ML estimates for possibly hypothetical materials (not first-principles results):

ML-r2SCAN run on ZrCe2SrBa2O9 [R-3, rhombohedral] finished: hole effective mass = 2.7 m0